# Surrogate-model predictions for materials that may not exist (not first-principles results)

With ML-r²SCAN+U, we obtain for Ti(VO)2(AsO4)2 in P2_1/c, monoclinic a Debye temperature ΘD based on the mean phonon frequency ⟨ω⟩ of 790 K.
Calculations on Nb2AgSi in P6_3/mmc, hexagonal with ML-r2SCAN yield a Debye temperature ΘD based on the mean phonon frequency ⟨ω⟩ of 379 K.
Calculations on Cs3GaO3 in C2/m with ML-r2SCAN yield a Debye temperature ΘD based on the mean phonon frequency ⟨ω⟩ of 388 K.
With ML-r2SCAN, we obtain for Sn13S3Cl2F20 in P21 a Debye temperature ΘD based on the mean phonon frequency ⟨ω⟩ of 374 K.
Calculations on CsFe4Se4 in Amm2, orthorhombic with ML-r2SCAN yield a Debye temperature ΘD based on the mean phonon frequency ⟨ω⟩ of 290 K.
With ML-r2SCAN, we obtain for Mg5Si10Bi3Sb2 in Fm-3m, cubic a Debye temperature ΘD based on the mean phonon frequency ⟨ω⟩ of 392 K.
With ML-r2SCAN, we obtain for Sm3OSF5 in Pm a Debye temperature ΘD based on the mean phonon frequency ⟨ω⟩ of 479 K.
With ML-r²SCAN+rVV10, we obtain for NaTmTe2 in Fd-3m, cubic a Debye temperature ΘD based on the mean phonon frequency ⟨ω⟩ of 203 K.
Calculations on KNaLiBr3 in P21/m with ML-r²SCAN+rVV10 yield a Debye temperature ΘD based on the mean phonon frequency ⟨ω⟩ of 260 K.
Calculations on SbPSe2S2 in C2/m with ML-r²SCAN+rVV10 yield a Debye temperature ΘD based on the mean phonon frequency ⟨ω⟩ of 380 K.
With ML-r²SCAN+rVV10, we obtain for HgGaAsSe in R3m a Debye temperature ΘD based on the mean phonon frequency ⟨ω⟩ of 273 K.
Calculations on Zn2V3O8 in P6_3mc, hexagonal with ML-r²SCAN+U yield a Debye temperature ΘD based on the mean phonon frequency ⟨ω⟩ of 728 K.
Calculations on beryllium aluminate in R-3, rhombohedral with ML-r²SCAN+U yield a Debye temperature ΘD based on the mean phonon frequency ⟨ω⟩ of 1028 K.
Calculations on Na2AlTaO5 in Cc, monoclinic with ML-r2SCAN yield a Debye temperature ΘD based on the mean phonon frequency ⟨ω⟩ of 703 K.
Calculations on lanthanum yttrium oxide in Pnma, orthorhombic with ML-r2SCAN yield a Debye temperature ΘD based on the mean phonon frequency ⟨ω⟩ of 531 K.
With ML-r²SCAN+rVV10, we obtain for Pt2AcMnSe5 in Cmc21 a Debye temperature ΘD based on the mean phonon frequency ⟨ω⟩ of 256 K.
With ML-r2SCAN, we obtain for triclinic silver dimolybdate a Debye temperature ΘD based on the mean phonon frequency ⟨ω⟩ of 642 K.
With ML-r2SCAN, we obtain for Cs2HgV2O7 in P-43m a Debye temperature ΘD based on the mean phonon frequency ⟨ω⟩ of 602 K.
Calculations on Ga3Co5Re2Ni3O20 in P-1, triclinic with ML-r²SCAN+U yield a Debye temperature ΘD based on the mean phonon frequency ⟨ω⟩ of 707 K.
Calculations on BaIn2Se2S2 in Cccm, orthorhombic with ML-r²SCAN+rVV10 yield a Debye temperature ΘD based on the mean phonon frequency ⟨ω⟩ of 290 K.
With ML-r²SCAN+rVV10, we obtain for Sr2Mg3BiTeAsO4 in Cc a Debye temperature ΘD based on the mean phonon frequency ⟨ω⟩ of 477 K.
Calculations on AgMgInTe3 in Cm, monoclinic with ML-r²SCAN+rVV10 yield a Debye temperature ΘD based on the mean phonon frequency ⟨ω⟩ of 233 K.
Calculations on barium hexafluorosilicate in R-3, rhombohedral with ML-r2SCAN yield a Debye temperature ΘD based on the mean phonon frequency ⟨ω⟩ of 658 K.
With ML-r2SCAN, we obtain for Ba2ZnIrO6 in Fm-3m, cubic a Debye temperature ΘD based on the mean phonon frequency ⟨ω⟩ of 552 K.
With ML-r2SCAN, we obtain for Ba4MnAl2S6F4 in Cmce, orthorhombic a Debye temperature ΘD based on the mean phonon frequency ⟨ω⟩ of 395 K.
With ML-r2SCAN, we obtain for Pd2Mn3 in P-3m1, trigonal a Debye temperature ΘD based on the mean phonon frequency ⟨ω⟩ of 288 K.
With ML-r²SCAN+U, we obtain for Mg3MnCr8O16 in P-4m2, tetragonal a Debye temperature ΘD based on the mean phonon frequency ⟨ω⟩ of 797 K.
With ML-r2SCAN, we obtain for La4Cu4O4Te3S in P4mm a Debye temperature ΘD based on the mean phonon frequency ⟨ω⟩ of 340 K.
With ML-r2SCAN, we obtain for CaAl13 in Fm-3c, cubic a Debye temperature ΘD based on the mean phonon frequency ⟨ω⟩ of 418 K.
With ML-r2SCAN, we obtain for rubidium pertechnetate in I4_1/a, tetragonal a Debye temperature ΘD based on the mean phonon frequency ⟨ω⟩ of 671 K.
Calculations on PdSc in P213 with ML-r2SCAN yield a Debye temperature ΘD based on the mean phonon frequency ⟨ω⟩ of 276 K.
Calculations on oxygen in P6_3/mmc, hexagonal with ML-r2SCAN yield a Debye temperature ΘD based on the mean phonon frequency ⟨ω⟩ of 894 K.